formula	space group	method	result
Ta9NbSeS3	P4mm	ML-r²SCAN+rVV10	plasma frequency 3.40 eV
Pd13S3	Fd-3m	ML-r²SCAN+rVV10	bulk modulus 167 GPa